1. Cu2WO4 in P-1, N(O): ML-r2SCAN with HSE06 band edges (remark: further charges may be stable) (0/1−) level relative to the valence band maximum 0.67 eV
2. BaMg5Bi4 in P-3m1, Li on Mg's site: ML-hybrid DFT (HSE06) (remark: further charges may be stable) (0/1−) level relative to the valence band maximum 0.00 eV
3. KInMo3O8 in P3m1, V(K): ML-DD-RSH-CAM (remark: further charges may be stable) (0/1−) level relative to the valence band maximum 0.97 eV
4. ZnS in P3m1, Ag on Zn's site: ML-r2SCAN with HSE06 band edges (remark: further charges may be stable) (0/1−) level relative to the valence band maximum 0.83 eV
5. K2SiS4 in C2, B(Si): ML-r2SCAN+rVV10 with HSE06 band edges (remark: further charges may be stable) (0/1−) level relative to the valence band maximum 1.30 eV
6. TaFeRuGa in F-43m, vanadium-on-Ta substitution: ML-r2SCAN with HSE06 band edges (remark: further charges may be stable) (0/1−) level relative to the valence band maximum 0.48 eV
7. La2MgO4 in C2/m, La on Mg's site: ML-r2SCAN with HSE06 band edges (remark: further charges may be stable) (0/1−) level relative to the valence band maximum 4.73 eV
8. CdGeP2 in I-42d, Cd on P's site: ML-hybrid DFT (HSE06) (remark: further charges may be stable) (0/1−) level relative to the valence band maximum 1.15 eV
9. Sr4Sn2Se9 in Pbam, Li(Sr): ML-r2SCAN+rVV10 with HSE06 band edges (remark: further charges may be stable) (0/1−) level relative to the valence band maximum 0.41 eV
10. SbAsO4 in P2_1/m, C(O): ML-hybrid DFT (HSE06) (remark: further charges may be stable) (0/1−) level relative to the valence band maximum 2.45 eV
11. Rb3TlAt4 in R-3m, V(Rb): ML-r2SCAN with HSE06 band edges (remark: further charges may be stable) (0/1−) level relative to the valence band maximum 0.72 eV
12. Li3BS3 in Pnma, Be(B): ML-DD-RSH-CAM (remark: further charges may be stable) (0/1−) level relative to the valence band maximum 1.86 eV
13. SrPdIrO6 in P-31c, Sr(Pd): ML-DD-RSH-CAM (remark: further charges may be stable) (0/1−) level relative to the valence band maximum 1.33 eV
14. Dy2OS2 in P2_1/c, Mg(Dy): ML-r2SCAN with HSE06 band edges (remark: further charges may be stable; 4f levels left out) (0/1−) level relative to the valence band maximum 0.36 eV
15. C3H8ON2 in P21212, K on H's site: ML-r2SCAN with HSE06 band edges (remark: further charges may be stable) (0/1−) level relative to the valence band maximum 5.49 eV
16. Au2Zn3Cl8 in C2/m, Li(Zn): ML-DD-RSH-CAM (remark: further charges may be stable) (0/1−) level relative to the valence band maximum 1.65 eV
17. Sr2AlGeSb in P2_1/m, B(Ge): ML-hybrid DFT (HSE06) (remark: further charges may be stable) (0/1−) level relative to the valence band maximum 0.18 eV
18. Sr2ZnO3 in Pnma, N(O): ML-hybrid DFT (HSE06) (remark: further charges may be stable) (0/1−) level relative to the valence band maximum 2.19 eV
19. CuSnO3 in R3c, V(Cu): ML-hybrid DFT (HSE06) (remark: further charges may be stable) (0/1−) level relative to the valence band maximum 1.09 eV
20. Y3ScO6 in Ia-3, Ca(Y): ML-r2SCAN with HSE06 band edges (remark: further charges may be stable) (0/1−) level relative to the valence band maximum 0.88 eV
21. GeO2 in Pbcn, Sb(Ge): ML-r2SCAN with HSE06 band edges (remark: further charges may be stable) (0/1−) level relative to the valence band maximum 4.01 eV
22. ZrO2 in P2_1/c, Al(Zr): ML-r2SCAN with HSE06 band edges (remark: further charges may be stable) (0/1−) level relative to the valence band maximum 1.04 eV
23. Cu2MgSiSe3S in Cm, Al(Si): ML-r2SCAN with HSE06 band edges (remark: further charges may be stable) (0/1−) level relative to the valence band maximum 0.12 eV
24. BaSrZn2O2Se2 in P3m1, K(Ba): ML-r2SCAN with HSE06 band edges (remark: further charges may be stable) (0/1−) level relative to the valence band maximum 0.43 eV